Machine-learning estimates, not calculations

crystal  symmetry  system  functional  migration barrier [eV]
3C-carborundum  -  P_{i} migration, q = +5  ML-predicted HSE06  4.08
monoclinic hafnium dioxide  -  interstitial vanadium diffusion, q = 0  ML-predicted r2SCAN  2.62
garnet Y3Al5O12  -  Nb_{i} migration, q = +5  ML-r2SCAN  1.74
ZrO2  P42/nmc  Mo migration by the interstitial mechanism, tetragonal, charge +1  estimated r2SCAN  2.08
zinc-blende gallium(III) phosphide  -  Sb_{i} migration, q = 0  ML-r2SCAN  0.8
rhombohedral lanthanum aluminum oxide  -  In_{i} migration, q = +1  ML-r2SCAN  1.09
tetragonal stannous oxide  -  Nb_{i} migration, q = +2  surrogate r2SCAN  1.13
zinc-blende ZnTe  -  vacancy-mediated silicon diffusion on the zinc sublattice, q = 0  ML-estimated r2SCAN  1.75
rutile germanium oxide  -  Pt_{i} migration, q = +2  estimated r2SCAN  1.27
fluorite-type calcium difluoride  -  Cr_{i} migration, q = +3  ML-estimated HSE06  2.25
zinc-blende ZnSe  -  Au_{i} migration, q = +1  ML-r2SCAN  0.45